Machine-learning estimates, not calculations

Compound  Theory  Remark  Work of separation [J/m²]
Pt<sub>3</sub>Ge<sub>2</sub>(101)/CaMgC<sub>2</sub>O<sub>6</sub>(10-14)  ML-r2SCAN+rVV10  this method failed a lab check: work of separation  0.48
Rb<sub>2</sub>HgO<sub>2</sub>(001)/AlInAs<sub>2</sub>(100) [zincblende (110)]  ML-r2SCAN+rVV10  -  0.27